Neural-network predictions for materials that may not exist (not calculations).

With ML-r²SCAN, we obtain for La8Sc3Ga3Co2O24 (space group No. 148) a cohesive energy of 6.46 eV/atom. Calculations on Rb2Cr2O(AsO4)2 (space group No. 198) with ML-r²SCAN yield an electron polaron mass of 5.9 m_e. With ML-r²SCAN, we obtain for Ca4YScH6I8 (space group No. 6) a birefringence of 0.062. Calculations on Lu3AsS2 (space group No. 164) with ML-r2SCAN+rVV10 yield a reflectance (550 nm) of 16.5 %. Calculations on Ca3Al2Ge3 (space group No. 63) with ML-r²SCAN yield an interband ε2 (5 eV) of 6.78. With ML-r2SCAN+rVV10, we obtain for tetragonal K2MgH4(001) on top of tetragonal SrWO4(001) an interface dipole of -1.09 eV. Calculations on ZrTiCo4TcW3 (space group No. 216) with ML-r²SCAN yield a spin polarisation of current of 15 %. With ML-r2SCAN+rVV10 with HSE06 band edges, we obtain for C substituting for As in Sr4As2O (space group No. 139) (remark: further charges may be stable) a transition level below conduction band (0/-1) of 0.77 eV.